Estimated by a model fitted to DFT

We ran surrogate r2SCAN+rVV10 on a R$\bar{3}$m RbLuSe$_{2}$(0001)/I4/mmm Pr$_{2}$O$_{2}$Te(101) stack and found that its work of separation per unit area is 0.7 J/m².
When a Fm$\bar{3}$m ErAs(100)/F$\bar{4}$3m BP(100) stack is calculated with surrogate r2SCAN+rVV10 (remark: this method failed a lab check: work of separation), the work of separation per unit area is 1.72 J/m².
When Im-3m Na(110) on Pmmn CuTe(001) is calculated with surrogate r2SCAN+rVV10, the work of separation per unit area is 0.96 J/m².
We ran surrogate r2SCAN+rVV10 on V(110) on VN(110) (rock salt structure) (remark: this method has passed no lab check, and failed one on pairs that react) and found that its interface separation energy is 5.3 J/m².
We ran surrogate r2SCAN+rVV10 on a Pa$\bar{3}$ PdSb$_{2}$(110)/Fm$\bar{3}$m NiSi$_{2}$(111) stack and found that its work of separation per unit area is 1.7 J/m².
We ran surrogate r2SCAN+rVV10 on a Fm$\bar{3}$m SrF$_{2}$(110)/Fm$\bar{3}$m PbS(110) stack and found that its work of separation per unit area is 0.61 J/m².
When a P4/mmm MnPt(001)/Pm$\bar{3}$m LaCd(111) stack is calculated with surrogate r2SCAN+rVV10, the work of separation per unit area is 2.67 J/m².
We ran surrogate r2SCAN+rVV10 on a P$\bar{6}$m2 TaN(10$\bar{1}$0)/R$\bar{3}$m CuAlO$_{2}$(01$\bar{1}$2) stack (remark: this method failed a lab check: work of separation) and found that its work of separation per unit area is 2.07 J/m².